Surrogate-model predictions

crystal & theory & work of separation [J/m²] \\
\hline
F-43m NbFeSb(110) on top of P-3m1 SrMg₂Bi₂(0001) & ML-estimated r2SCAN+rVV10 & 1.4 \\